Predictions of a model fitted to DFT for materials that may not exist (not first-principles results):

We ran an ML model of a dielectric-dependent hybrid + spin-orbit coupling on the β-Al0.5In0.5GaO3/β-Al1.25Ga0.75O3 heterojunction, strained to β-Al0.25Ga1.75O3 (010) (remark: this method failed a lab check) and found that its Ec(second layer) - Ec(first layer) is 1.47 eV.